Learned estimates of DFT results for real and hypothetical materials.

With ML-r2SCAN, we obtain for a neutral missing bismuth atom in orthorhombic BiNaCs$_{2}$ [Cmcm] (in the bismuth-rich limit) a formation energy E$_{f}$ of 2.41 eV.
With ML-r2SCAN, we obtain for rhombohedral Sr$_{5}$As$_{2}$S$_{2}$ [R-3m] a bulk elastic modulus of 39.3 GPa.